Estimated by a model fitted to DFT

P-3m1 TiTe2(0001) on P63/mmc Zr(0001)
functional: ML-estimated r2SCAN+rVV10
work of separation: 2.01 J/m²

CoAl(110) on BaWO4(001) (scheelite structure)
functional: ML-estimated r2SCAN+rVV10
remark: this method failed a lab check: a work of adhesion's change between two substrates
work of separation: 0.54 J/m²

C2/m MnPS3(001) covered by Fm-3m TbTe(100)
functional: ML-estimated r2SCAN+rVV10
remark: this method failed a lab check: work of separation
work of separation: 0.66 J/m²

P4/nmm Ba2OTe(001) covered by P42/nmc ZrO2(001)
functional: ML-estimated r2SCAN+rVV10
work of separation: 0.65 J/m²

Al(111) on Cu2O(111) (cuprite structure)
functional: ML-estimated r2SCAN+rVV10
remark: this method failed a lab check: a work of adhesion's change between two substrates
work of separation: 2.04 J/m²

P-3m1 NiTe2(0001) covered by P-6m2 TaN(11-20)
functional: ML-estimated r2SCAN+rVV10
work of separation: 1.83 J/m²

C2/m BaBiO3(001) covered by R-3m NaScO2(0001)
functional: ML-estimated r2SCAN+rVV10
work of separation: 1.43 J/m²

I4/mmm Mn2Au(001) covered by P4/mmm MnPt(001)
functional: ML-estimated r2SCAN+rVV10
work of separation: 3.19 J/m²

F-43m AlAs(110) covered by Fm-3m Co2MnSi(110)
functional: ML-estimated r2SCAN+rVV10
remark: this method failed a lab check: work of separation
work of separation: 2.3 J/m²

R-3 CaSnF6(11-20) covered by P63/mmc Ti2GaN(0001)
functional: ML-estimated r2SCAN+rVV10
remark: this method failed a lab check: work of separation
work of separation: 3.21 J/m²

P4/mbm Hf3Si2(100) covered by P63/mmc Cd(0001)
functional: ML-estimated r2SCAN+rVV10
work of separation: 2.16 J/m²

Pm-3m ScPt3(100) covered by Fd-3m Pd13Te3(100)
functional: ML-estimated r2SCAN+rVV10
work of separation: 3.5 J/m²

P3121 GeO2(01-11) covered by Cmcm Fe3Al2Si4(010)
functional: ML-estimated r2SCAN+rVV10
remark: this method failed a lab check: work of separation
work of separation: 2.7 J/m²

P6/mmm AlB2(0001) covered by Pm-3m LaZn(110)
functional: ML-estimated r2SCAN+rVV10
work of separation: 3.16 J/m²

Fm-3m NaCl(100) covered by P63mc PbI2(0001) [4H polytype]
functional: ML-estimated r2SCAN+rVV10
work of separation: 0.17 J/m²

Fm-3m TaC(100) covered by I4/mcm Mo2B(101)
functional: ML-estimated r2SCAN+rVV10
work of separation: 3.45 J/m²